Au6Ta [P4/mmm] / ML-r²SCAN, quasi-harmonic to first order / r²SCAN orientation-averaged coefficient of linear thermal expansion at 300 K: 15.7 ppm/°C
ordered Sr0.25Ca0.75Se [Pm-3m, No. 221] / ML-r²SCAN, quasi-harmonic to first order / r²SCAN orientation-averaged coefficient of linear thermal expansion at 300 K: 13.8 ppm/°C